Machine-learning estimates, not calculations

## Fm-3m Ag(111) on P63/m Nb3Se4(10-10)
ML-predicted r2SCAN+rVV10 results
separation work: 1.2 J/m2

## I-4 ZnGa₂S₄(100) grown on Fm-3m Cs₂ZrCl₆(100)
ML-predicted r2SCAN+rVV10 results
separation work: 0.2 J/m2

## P6₃/mmc Tl(10-10) grown on Pbcm PbO(100)
ML-predicted r2SCAN+rVV10 results
remark: this method failed a lab check: work of separation
separation work: 0.4 J/m2

## Pm-3m RuAl(100) grown on Pnma Co₂Si(001)
ML-predicted r2SCAN+rVV10 results
separation work: 4.9 J/m2

## Pm-3m HoTl(111) on P4/mbm Nb3B2(111)
ML-predicted r2SCAN+rVV10 results
separation work: 3.3 J/m2

## P4/mmm FePt(101) grown on Pnma GdScO₃(110)
ML-predicted r2SCAN+rVV10 results
remark: this method failed a lab check: work of separation
separation work: 1.3 J/m2

## P63/mmc TiSe(10-10) on Pm-3m ErMg(100)
ML-predicted r2SCAN+rVV10 results
separation work: 2 J/m2

## P6₃/mmc V₂GaC(0001) grown on P6₃/mmc ZrNi₃(10-10)
ML-predicted r2SCAN+rVV10 results
separation work: 5.2 J/m2

## Pnma NdBO₃(011) grown on Fd-3m Si(110)
ML-predicted r2SCAN+rVV10 results
separation work: 0.9 J/m2

## Pnma Ir₃Si₄(100) grown on R3m NiS(11-20)
ML-predicted r2SCAN+rVV10 results
separation work: 1.8 J/m2

## Fm-3m SnF₃(100) grown on I4/mmm PbF₄(001)
ML-predicted r2SCAN+rVV10 results
separation work: 0.6 J/m2

## Pm-3m NbRh₃(110) grown on Fm-3m Co₂FeAl(110)
ML-predicted r2SCAN+rVV10 results
separation work: 4.6 J/m2

## Pm-3m YZn(110) grown on Cmcm NaAlF₄(010)
ML-predicted r2SCAN+rVV10 results
remark: this method failed a lab check: work of separation
separation work: 0.7 J/m2

## R-3c TeO3(01-12) on R-3c InF3(10-11)
ML-predicted r2SCAN+rVV10 results
separation work: 1.9 J/m2

## Fm-3m Pt(100) grown on P6/mmm LaCu₂(0001)
ML-predicted r2SCAN+rVV10 results
separation work: 4.3 J/m2

## P63/mmc Pt2Si3(0001) on Imm2 Cu2GeTe3(010)
ML-predicted r2SCAN+rVV10 results
separation work: 1.1 J/m2